Rough figures, taken from calculations and perturbed at random.

The short answer is that the approximate HSE06 with spin–orbit coupling CBO (second layer relative to the first layer) for the In0.5Ga0.5As0.875P0.125/InAsP (P content 81.25%) heterojunction (substrate: InP(001)) is about -0.06 eV.
The value we adopt for the approximate r²SCAN (VASP, on a learned potential's structure, mesh ang: 32) per-defect segregation energy of a Σ17(223) grain boundary in Ir with C in hole 3 and N for its roomy atom and P for its tight atom is -0.53 eV.
The approximate hybrid DFT (HSE06) functional places the trap depth Ec − Et (+2/+1) for the Mg_Sc-Al_Sc complex in cubic scandia (Ia-3, cubic) (remark: the host may rearrange around Al_Sc–Mg_Sc(+1); the host may rearrange around Al_Sc–Mg_Sc(+2)) at 5.0 eV.
In the approximate DFT (r2SCAN) description of migration of the Re_Ti–V_Ti pair in titanium disilicide (Fddd, orthorhombic, C54) (remark: In r2SCAN the search met a form with two or more host atoms on other elements' sites, 1.6 eV under the path's top), the highest saddle-point energy for solute jumps is 5.29 eV.
In the approximate r²SCAN+rVV10 with HSE06 band edges description of P-3m1 La2O2Se(01-11) on Pmn21 Cu2MgSiS4(110), the VBO (film relative to the substrate) is -0.3 eV.
Approximate hybrid DFT (HSE06) band alignment shift δ(E_Ge − E_Si) for Pb in place of Ge or Si at the interface of Ge on Si(110) (1.59×10¹⁴ per cm²): 0.00 eV.
We report the approximate r²SCAN+rVV10 with HSE06 band edges CBO (top layer relative to the bottom layer) for Sb2Te2Se/PtS2 bilayer as -0.19 eV.
For a system consisting of Ag (111)/Mo2C (101), the approximate r²SCAN+rVV10 work of interfacial separation per unit area is 2.4 J/m².
Evaluating the trap level Et − Ev (+2/+1) for a vacancy of O next to a vacancy of Si in ZrSiO4 (I41/amd) (remark: v_O–v_Si(+2) can rearrange into a lower defect; the host may rearrange around v_O–v_Si(+2); the host may rearrange around v_O–v_Si(+1); v_O–v_Si can rearrange into a lower defect) with approximate DFT (r2SCAN) gives 0.44 eV.
